Calculated results with some random noise added

approximate DFT-HSE06 run on monoclinic HfO2, C–W defect pair (C_O–W_Hf) (remark: C_O–W_Hf can rearrange into a lower defect) finished: binding energy E_b (positive means attraction) for (C_O-W_Hf)^{2-} formed from C_O^{2-} + W_Hf^{0} = 0.9 eV